Neural-network predictions for possibly hypothetical materials:

Within ML-HSE06+SOC, the InGaP (56.25% In)/AlGaAs (25% Al) heterojunction, coherently strained to (001)-oriented GaAs (remark: this method failed a lab check) is found to have a valence band offset Ev(In₀.₅₆₂₅Ga₀.₄₃₇₅P) − Ev(Al₀.₂₅Ga₀.₇₅As) of -0.31 eV. the InAlN (25% In)/AlGaN (62.5% Al) heterojunction, coherently strained to (0001)-oriented Cd₀.₁₈₇₅Zn₀.₈₁₂₅O was studied in ML-HSE06+SOC (remark: this method failed a lab check), where its valence band offset Ev(In₀.₂₅Al₀.₇₅N) − Ev(Al₀.₆₂₅Ga₀.₃₇₅N) equals -0.01 eV. A neutral Sr vacancy in SrAuGa (Pnma) (Sr-rich) was studied in ML-DFT-r2SCAN, where its energy of formation equals 2.42 eV. Y2Au3Al4Si (P-4m2) was studied in ML-DFT-r2SCAN, where its ħω_p equals 4.65 eV. A zinc-on-gallium antisite in Ga₂ZnSrS₅ (P1) was studied in ML-r2SCAN with HSE06 band edges (remark: further charges may be stable), where its transition level ε(-1/0) measured from the VBM equals 0.78 eV. NaCl(100) [Fm3̄m] on a CaPtO₃(110) [Cmcm] substrate was studied in ML-r2SCAN+rVV10 with HSE06 band edges, where its valence band offset Ev(NaCl) − Ev(CaPtO₃) equals -2.18 eV. The (102) surface of Ga₂OsCoNb₂ (I4̄2d) was studied in ML-DFT-r2SCAN, where its E_vac − EF equals 4.30 eV. Within ML-r2SCAN with HSE06's shift, amorphous Ge51As26Te23 (remark: a learned potential made the glass; this method failed a lab check) is found to have a predicted optical band gap (Tauc) of 0.37 eV.